Estimates from a network trained on simulations for materials that may not exist.

## amorphous TaSiLaO<sub>x</sub> (Ta:Si:La = 51:39:10)
ML-r2SCAN+rVV10 results
remark: a learned potential made the glass
Young's modulus: 74 GPa

## amorphous Ge71Mo17Te12 oxide
ML-r2SCAN+rVV10 results
remark: a learned potential made the glass
Young's modulus: 44.5 GPa

## amorphous Nb–Co–Zr (52 at.% Nb, 37 at.% Co and 11 at.% Zr)
ML-DFT-r2SCAN results
remark: a learned potential made the glass; the modulus is about 15% above a fully relaxed glass's
Young's modulus: 114 GPa

## amorphous Zr75H25 oxynitride with 33% N
ML-r2SCAN+rVV10 results
remark: a learned potential made the glass
Young's modulus: 136 GPa

## amorphous Na-Al-O-N (cation ratio Na:Al = 91:9, N/(N+O) = 0.41)
ML-r2SCAN+rVV10 results
remark: a learned potential made the glass
Young's modulus: 33.6 GPa

## amorphous Ge–Te–Se (57 at.% Ge, 27 at.% Te and 16 at.% Se)
ML-r2SCAN+rVV10 results
remark: a learned potential made the glass
Young's modulus: 36.2 GPa

## amorphous WSrAlO<sub>x</sub> (W:Sr:Al = 65:20:15)
ML-r2SCAN+rVV10 results
remark: a learned potential made the glass
Young's modulus: 39.7 GPa

## amorphous HfTaO<sub>x</sub> (Hf:Ta = 76:24)
ML-r2SCAN+rVV10 results
remark: a learned potential made the glass
Young's modulus: 138 GPa

## amorphous In71Sb29 oxide
ML-r2SCAN+rVV10 results
remark: a learned potential made the glass
Young's modulus: 106 GPa

## amorphous Zr39La24Al22Hf15 oxynitride with 6% N
ML-r2SCAN+rVV10 results
remark: a learned potential made the glass
Young's modulus: 120 GPa

## amorphous Ta46Y43Zr11 oxide
ML-r2SCAN+rVV10 results
remark: a learned potential made the glass
Young's modulus: 110 GPa

## amorphous Hf63Ti32Al5 oxynitride with 34% N
ML-r2SCAN+rVV10 results
remark: a learned potential made the glass
Young's modulus: 160 GPa

## amorphous Zn–Te–Se (18 at.% Zn, 42 at.% Te and 40 at.% Se)
ML-r2SCAN+rVV10 results
remark: a learned potential made the glass
Young's modulus: 21.9 GPa

## amorphous HfAlBO<sub>x</sub> (Hf:Al:B = 84:11:5)
ML-r2SCAN+rVV10 results
remark: a learned potential made the glass
Young's modulus: 149 GPa

## amorphous AlLaHfO<sub>x</sub> (Al:La:Hf = 47:31:22)
ML-r2SCAN+rVV10 results
remark: a learned potential made the glass
Young's modulus: 111 GPa

## amorphous InHfSnO<sub>x</sub> (In:Hf:Sn = 65:27:8)
ML-r2SCAN+rVV10 results
remark: a learned potential made the glass
Young's modulus: 118 GPa

## amorphous PMgSnO<sub>x</sub> (P:Mg:Sn = 37:32:31)
ML-r2SCAN+rVV10 results
remark: a learned potential made the glass
Young's modulus: 89 GPa

## amorphous Sn38Si35In27 oxide
ML-r2SCAN+rVV10 results
remark: a learned potential made the glass
Young's modulus: 95 GPa

## amorphous In67W27Sn6 oxide
ML-r2SCAN+rVV10 results
remark: a learned potential made the glass
Young's modulus: 86 GPa

## amorphous SiC (atomic ratio Si:C = 66:34, 2.314 g/cc)
ML-r2SCAN+rVV10 results
remark: a learned potential made the glass
Young's modulus: 144 GPa

## amorphous SiAlLuO<sub>x</sub> (Si:Al:Lu = 48:40:12)
ML-r2SCAN+rVV10 results
remark: a learned potential made the glass
Young's modulus: 91 GPa

## amorphous Sn–Te–S (10 at.% Sn, 86 at.% Te and 4 at.% S)
ML-r2SCAN+rVV10 results
remark: a learned potential made the glass
Young's modulus: 21.0 GPa

## amorphous Ge–Si–Te–S (36 at.% Ge, 30 at.% Si, 31 at.% Te and 3 at.% S)
ML-r2SCAN+rVV10 results
remark: a learned potential made the glass
Young's modulus: 46.3 GPa

## amorphous Ti44Zr41Bi15 oxide
ML-r2SCAN+rVV10 results
remark: a learned potential made the glass
Young's modulus: 115 GPa